# A fitted model's guesses for real and hypothetical materials (not calculations)

Cl6Cs2MnSr [Fm-3m] was studied in ML-r²SCAN+U+rVV10, where its energy of the next same-spin conduction band above the lowest conduction band equals 0.0 eV.

CuGe12H13IrO3 [P-1] was studied in ML-r²SCAN+rVV10, where its energy of the next same-spin conduction band above the lowest conduction band equals 0.3 eV.

FeO9Se3Tl [P1] was studied in ML-r²SCAN+U, where its energy of the next same-spin conduction band above the lowest conduction band equals 0.1 eV.

CoF6Ru [P-1] was studied in ML-r²SCAN+U, where its energy of the next same-spin conduction band above the lowest conduction band equals 0.1 eV.

Within ML-r²SCAN+U+rVV10, Ag2Cl6Cu2Mn [C2/m] is found to have an energy of the next same-spin conduction band above the lowest conduction band of 1.1 eV.

Rb2AgPu3S12 [R-3m] was studied in ML-DFT-r2SCAN, where its energy of the next same-spin conduction band above the lowest conduction band equals 0.0 eV.

Mn2HfBr8 [C2/m] was studied in ML-r²SCAN+U, where its energy of the next same-spin conduction band above the lowest conduction band equals 0.1 eV.

Within ML-DFT-r2SCAN, AgCaCu2O10S2 [P1] is found to have an energy of the next same-spin conduction band above the lowest conduction band of 0.4 eV.

Within ML-r²SCAN+rVV10, C14H10MoO4 [P21/c] is found to have an energy of the next same-spin conduction band above the lowest conduction band of 0.0 eV.

CuLu3O6 [Cm] was studied in ML-DFT-r2SCAN, where its energy of the next same-spin conduction band above the lowest conduction band equals 1.9 eV.

Within ML-r²SCAN+rVV10, C4GdN2O7Rb5S [P21/c] is found to have an energy of the next same-spin conduction band above the lowest conduction band of 0.0 eV.

O9V4Zn2 [P-1] was studied in ML-r²SCAN+U, where its energy of the next same-spin conduction band above the lowest conduction band equals 0.0 eV.

AgNa6O6Os [R-3m] was studied in ML-DFT-r2SCAN, where its energy of the next same-spin conduction band above the lowest conduction band equals 0.0 eV.

Sn16H20Cu2MgN2S22 [P-1] was studied in ML-r²SCAN+rVV10, where its energy of the next same-spin conduction band above the lowest conduction band equals 0.2 eV.

Within ML-r²SCAN+U, BiMn2O6Sc [R3] is found to have an energy of the next same-spin conduction band above the lowest conduction band of 1.0 eV.

Within ML-r²SCAN+U, AsCuO4Y [Cmcm] is found to have an energy of the next same-spin conduction band above the lowest conduction band of 0.1 eV.

Within ML-r²SCAN+U, FeLiO4V [Pnma] is found to have an energy of the next same-spin conduction band above the lowest conduction band of 0.0 eV.

Within ML-DFT-r2SCAN, Ba2CeO6Tc [Fm-3m] is found to have an energy of the next same-spin conduction band above the lowest conduction band of 0.0 eV.

Within ML-r²SCAN+rVV10, LiUBr6 [R-3] is found to have an energy of the next same-spin conduction band above the lowest conduction band of 0.0 eV.

I8Li5V [Cmmm] was studied in ML-r²SCAN+U, where its energy of the next same-spin conduction band above the lowest conduction band equals 1.1 eV.

K2O4Rb2Ru [C2/m] was studied in ML-DFT-r2SCAN, where its energy of the next same-spin conduction band above the lowest conduction band equals 0.0 eV.

Within ML-r²SCAN+rVV10, Te16H14CoN2O5 [P-1] is found to have an energy of the next same-spin conduction band above the lowest conduction band of 0.1 eV.

Sb2Mn2O7 [Fd-3m] was studied in ML-r²SCAN+U, where its energy of the next same-spin conduction band above the lowest conduction band equals 2.2 eV.

Within ML-r²SCAN+U+rVV10, As4O25V6 [P1] is found to have an energy of the next same-spin conduction band above the lowest conduction band of 0.0 eV.